Machine-learning estimates, not calculations

ML-estimated r²SCAN+rVV10 run on Fm-3m ThP(100) on I4/mmm TiGa3(001) finished: work of separation = 1.98 J/m²
ML-estimated r²SCAN+rVV10 run on film of Hf3Al3C5(0001) on TiSi(110) finished: work of separation = 2.37 J/m²
ML-estimated r²SCAN+rVV10 run on film of Ho(10-11) on NbAs2(20-1) finished: work of separation = 3.29 J/m²
ML-estimated r²SCAN+rVV10 run on film of Pb(111) on HoRh(111) finished: work of separation = 2.18 J/m²
ML-estimated r²SCAN+rVV10 run on film of TaTe4(100) on SrCN2(01-12) (remark: this method failed a lab check: work of separation) finished: work of separation = 0.28 J/m²
ML-estimated r²SCAN+rVV10 run on film of ZrB2(0001) on Al(100) finished: work of separation = 3.93 J/m²
ML-estimated r²SCAN+rVV10 run on film of TiB(001) on KNdS2(10-14) (remark: this method failed a lab check: work of separation) finished: work of separation = 1.53 J/m²
ML-estimated r²SCAN+rVV10 run on film of Sr2PdO3(001) on Rb2PbCl6(111) finished: work of separation = 0.67 J/m²
ML-estimated r²SCAN+rVV10 run on Pm-3m Ti3InN(111) on P-3m1 La2O3(0001) (remark: this method failed a lab check: work of separation) finished: work of separation = 1.84 J/m²
ML-estimated r²SCAN+rVV10 run on film of NiSi2(110) on TiTc(111) finished: work of separation = 4.49 J/m²
ML-estimated r²SCAN+rVV10 run on Fe(110) on ZrO2(100) (polar orthorhombic hafnia structure) (remark: this method failed a lab check: a work of adhesion's change between two substrates) finished: work of separation = 1.85 J/m²
ML-estimated r²SCAN+rVV10 run on film of Ta2Si(101) on LiC(101) (remark: this method failed a lab check: work of separation) finished: work of separation = 1.75 J/m²
ML-estimated r²SCAN+rVV10 run on film of V3B4(001) on Sn(101) finished: work of separation = 3.28 J/m²
ML-estimated r²SCAN+rVV10 run on film of TiGa3(101) on tetragonal MoO2(101) finished: work of separation = 2.75 J/m²
ML-estimated r²SCAN+rVV10 run on film of MgB2(10-10) on W5Si3(101) finished: work of separation = 4.16 J/m²
ML-estimated r²SCAN+rVV10 run on interface between Fe(110) and VB(101) (remark: this method has passed no lab check, and failed one on pairs that react) finished: work of separation = 4.9 J/m²